{"compound": "Mo2NbO8", "space_group": "Ibam", "system": "neutral vacant Nb site, at the Nb-rich extreme", "method": "ML-r2SCAN meta-GGA", "formation enthalpy [eV]": 7.01}
{"compound": "Ga2KTe3Tl", "space_group": "C2/m", "method": "ML-r2SCAN+rVV10", "enthalpy of formation [eV/atom]": -0.62}